These calculated values have been blurred a little, so none is exact

## SiC in P63mc, O_C bound to a nearest-neighbour C vacancy in the 0 charge state, 4H
approximate r2SCAN results
long-range migration barrier (within the (0 0 1) plane): 3.71 eV

## w-AlN, B at an Al site next to a Ga atom occupying an Al site
approximate HSE06 results
+1/0 level, VBM-referenced: 0.32 eV

## bulk 2H-WSe2, Cu_i in charge state +1
approximate r2SCAN results
activation energy for migration (within the (0 0 1) plane): 0.96 eV

## monoclinic HfO2 in P21/c, one Ba atom in place of a host Hf atom with C substituting for O as its nearest neighbour
approximate HSE06 results
equilibrium binding energy at the conduction band's bottom: -1.35 eV

## Si2N2O in Cmc21, first-neighbour pair formed by B occupying one Si site and substitutional N on the O site
approximate HSE06 results
position of the +2/+1 level above the VBM: 0.76 eV

## alpha-quartz SiO2, complex of B in place of one Si atom and a F_i interstitial
approximate HSE06 results
remark: B_Si–F_i(0) can rearrange into a lower defect; B_Si–F_i can rearrange into a lower defect
location of ε(0/-1) above the valence band edge: 3.81 eV

## α-Al2O3, complex of substitutional Zn on the Al sublattice and an extra, interstitial H atom
approximate HSE06 results
transition level above valence band (0/-2): 5.78 eV

## zinc-blende GaP, Cd on Ga's site next to a vacancy of P
approximate HSE06 results
remark: v_P can rearrange into a lower defect
binding energy of the pair in charge state -1: 1.26 eV

## wurtzite GaN, P_N-V_Ga complex
approximate HSE06 results
remark: P_N–v_Ga(0) can rearrange into a lower defect; P_N–v_Ga can rearrange into a lower defect
neutral complex dissociation energy: 1.86 eV

## HfZrO4 in Pc, La_Hf substitution paired with a W_Hf substitution, an ordered alloy
approximate HSE06 results
fixed-charge binding energy for La_Hf(-1) + W_Hf(+2) → La_Hf–W_Hf(+1): 0.35 eV

## rutile TiO2, interstitial Zn, q = +2
approximate HSE06 results
migration energy (along [0 0 1]): 0.02 eV

## zinc-blende ZnSe, substitutional Cl on the Se sublattice paired with the Se vacancy
approximate HSE06 results
remark: the host may rearrange around Cl_Se–v_Se(+1); the host may rearrange around Cl_Se–v_Se(-1)
+1/-1 level relative to the VBM: 2.26 eV